Values estimated by a neural network for real and hypothetical materials

crystal, symmetry, case, functional, remark, result
AgMgInSe3, Cm, In on Ag's site, ML-DD-RSH-CAM, further charges may be stable, donor level (0/+) above Ev 1.60 eV
I4/mmm K2HgO2(110) on Pnma Sb2Se3(100), -, -, ML-r²SCAN+rVV10 with HSE06 band edges, -, valence band step from Sb₂Se₃ to K₂HgO₂ -0.72 eV
C16 Co1 Re7 W8, I222, "diffusion of interstitial C, path: the easiest", ML-r²SCAN on a learned potential's paths, -, activation barrier for hopping 1.09 eV
Si₀.₂₅Sb₀.₂S₀.₅₅ glass, -, -, ML-HSE06 hybrid DFT, a learned potential made the glass, predicted gap without tail states 2.71 eV
"HfZrSiOxNy glass (Hf:Zr:Si = 64:30:6, O:N = 50:50)", -, -, ML-r²SCAN+rVV10, a learned potential made the glass, density 8.36 g/cm3
Ga₀.₈₆Hf₀.₁₄O₁.₅₇ glass, -, -, ML-r²SCAN+rVV10, a learned potential made the glass, ΔE_form -2.28 eV atom⁻¹
LaZn6Bi6B2Sb, Amm2, -, ML-HSE06 hybrid DFT, -, predicted energy band gap 0.00 eV
La14Hf2Ga7Fe4Co, Imm2, -, ML-r2SCAN meta-GGA, -, plasma frequency 1.54 eV
Ba1 N2 Zn2, P3̄m1, -, "ML-r²SCAN, without spin-orbit coupling, over all directions", -, CBM effective mass 0.197 mₑ
Ni2Mo3O8, P63mc, "(10-10) surface, from the bulk band edges", ML-HSE06 hybrid DFT, -, ionization energy 6.56 eV
CsRh3S5, C2/m, -, ML-r²SCAN and HSE06, -, static relative permittivity 16.4
cadmium silicon arsenide, I4̄2d, "(001) slab, from the bulk band edges", ML-HSE06 hybrid DFT, -, ionization energy 5.52 eV
P1 Te1 U1, I4/mmm, (001) slab, ML-r2SCAN meta-GGA, -, E_vac − EF 4.93 eV
tin(II) telluride, Pnma, "Te vacancy hopping, ion charge: -2, path: the easiest", ML-HSE06 on a learned potential's paths, -, activation barrier for hopping 0.49 eV
Al1 Cd1 Sb1 Te1, R3m, -, ML-HSE06 hybrid DFT, -, high-frequency dielectric constant ε∞ 8.7
Si₀.₇₁Al₀.₂Ti₀.₀₅Zr₀.₀₄O₁.₉ glass, -, -, ML-r²SCAN+rVV10, a learned potential made the glass, density 2.47 g/cm3
Ca6 Ti5, C2/m, -, ML-r2SCAN meta-GGA, -, E_f 0.18 eV atom⁻¹
"junction between β-Al₀.₂₅In₀.₅Ga₁.₂₅O₃ and β-Al₀.₇₅In₀.₂₅GaO₃, pseudomorphic on β-AlGaO₃(010)", -, -, an ML model of a dielectric-dependent hybrid + spin-orbit coupling, this method failed a lab check, valence band step from β-Al₀.₇₅In₀.₂₅GaO₃ to β-Al₀.₂₅In₀.₅Ga₁.₂₅O₃ 0.16 eV
Pm-3m LuMg(100) on Fd-3m MgAl2O4(111), -, -, ML-r²SCAN+rVV10 with HSE06 band edges, this method failed a lab check, Ec − EF at the interface 1.61 eV
Cr1 Ru1 Ta1, P4/nmm, -, ML-r2SCAN meta-GGA, -, G-modulus 110 GPa
Ag10 O13 Si4, P1̄, N atom occupying an O lattice site, ML-HSE06 hybrid DFT, further charges may be stable, acceptor ionization energy (-/0) 1.19 eV
amorphous Fe94B6 oxynitride with 75% N, -, -, ML-r²SCAN with HSE06's shift, a learned potential made the glass; this method failed a lab check, predicted Tauc bandgap Eg 2.68 eV
C1 Os6 V2, P3̄m1, -, ML-r2SCAN meta-GGA, -, predicted energy band gap 0.00 eV
C₁₁H₁₁N₅O₅, P1̄, H-on-C antisite, ML-HSE06 hybrid DFT, further charges may be stable, donor level (0/+) above Ev 0.79 eV
Li1 Te5 Y1, Cmcm, "neutral Te-site vacancy, Te-rich", ML-r²SCAN+rVV10, -, formation energy E_f 0.48 eV
"junction between In₀.₂₅Al₀.₁₈₇₅Ga₀.₅₆₂₅As and AlAsP (P fraction 0.1875), pseudomorphic on GaAs₀.₃₄P₀.₆₆(110)", -, -, ML-HSE06 + spin-orbit coupling, this method failed a lab check, conduction band step from In₀.₂₅Al₀.₁₈₇₅Ga₀.₅₆₂₅As to AlAs₀.₈₁₂₅P₀.₁₈₇₅ -0.14 eV
titanium aluminide (101)/lithium oxide (110) interface, -, -, ML-r²SCAN+rVV10, this method failed a lab check, work of separation 1.43 J m⁻²
thorium(100) on top of cubic gallium nitride (100), -, -, ML-r²SCAN+rVV10, this method failed a lab check, work of separation 4.85 J m⁻²
B1 In1 Pa2, R3̄m, -, ML-r2SCAN meta-GGA, -, plasma frequency 3.39 eV
Na3 O8 P2 Sc1, P3̄m1, -, ML-r2SCAN meta-GGA, -, ion-clamped dielectric constant (r²SCAN) 2.74
Mg1 O6 Sn1 Te1, P312, -, ML-r2SCAN meta-GGA, -, static relative permittivity 10.2
"SiO₂/HfO₂ (amorphous, oxide dipole layer with La/Lu = 75/25)", -, -, ML-r2SCAN meta-GGA, a learned potential made the glass; this method failed a lab check; the HfO2 is largely crystalline, threshold voltage shift -0.544 V